Estimates for ideal, clean interfaces

Within ML-r2SCAN+rVV10, cubic AuZn (110) on cubic barium fluoride (110) (remark: this method failed a lab check: work of separation) is found to have a work of separation W_sep of 0.63 J/m^2.

Within ML-r2SCAN+rVV10, cubic Nb3Pt (110) on orthorhombic antiperovskite Sr3SiO (100) (remark: this method failed a lab check: work of separation) is found to have a work of separation W_sep of 2.59 J/m^2.

bcc vanadium (111) on tetragonal tin (110) was studied in ML-r2SCAN+rVV10, where its work of separation W_sep equals 3.3 J/m^2.

Within ML-r2SCAN+rVV10, tetragonal dihafnium silicide (001) on antifluorite dirhodium phosphide (111) is found to have a work of separation W_sep of 4.27 J/m^2.

monoclinic niobium diarsenide (20-1) on antiperovskite Ti3AlN (100) was studied in ML-r2SCAN+rVV10, where its work of separation W_sep equals 2.74 J/m^2.

Within ML-r2SCAN+rVV10, a cadmium (0001)/TiSi-terminated pentatitanium trisilicide (10−11) (Mn5Si3 structure) stack (remark: this method has passed no lab check, and failed one on pairs that react) is found to have a work of separation W_sep of 2.02 J/m^2.

Within ML-r2SCAN+rVV10, hexagonal nickel antimonide (10-11) on tetragonal strontium disulfide (001) (remark: this method failed a lab check: work of separation) is found to have a work of separation W_sep of 1.83 J/m^2.

Within ML-r2SCAN+rVV10, Pm-3m HfIr3(111) on P63/mmc Hf3Al3C5(0001) is found to have a work of separation W_sep of 4.37 J/m^2.

MAX-phase Ti2AlN (0001) on α-BiNbO4 (010) was studied in ML-r2SCAN+rVV10 (remark: this method failed a lab check: work of separation), where its work of separation W_sep equals 3.46 J/m^2.

P63/mmc Ru(10-10) on Pbcm CaNb2O4(010) was studied in ML-r2SCAN+rVV10 (remark: this method failed a lab check: work of separation), where its work of separation W_sep equals 1.58 J/m^2.

Within ML-r2SCAN+rVV10, bcc niobium (110) on zircon-type tantalum borate (100) (remark: this method failed a lab check: work of separation) is found to have a work of separation W_sep of 2.26 J/m^2.

Pm-3m TbHg(110) on P6/mmm LaCu2(10-11) was studied in ML-r2SCAN+rVV10, where its work of separation W_sep equals 2.08 J/m^2.